Estimates, from a fitted model

PuSn2 displays an ML-estimated formation enthalpy of -0.57 eV/at..